Properties predicted by machine learning for real and hypothetical materials:

At the ML-HSE06 level, Al on Sn's site in Be2SnGeAs4 (space group I-4) (remark: further charges may be stable) shows a transition level above valence band (0/-1) of 0.03 eV.
At the ML-r2SCAN with HSE06 band edges level, the N_Ge defect in Ag4BeGe2S7 (space group Cc) (remark: further charges may be stable) shows a transition level above valence band (+1/0) of 0.61 eV.